# Machine-learning estimates

ML-HSE06 with spin–orbit coupling run on InxAl1−xP (x = 0.6875)/AlxGa1−xAs (x = 0.625) heterostructure, pseudomorphic on GaAs(001) (remark: this method failed a lab check) finished: valence band offset Ev(In0.6875Al0.3125P) − Ev(Al0.625Ga0.375As) = -0.2 eV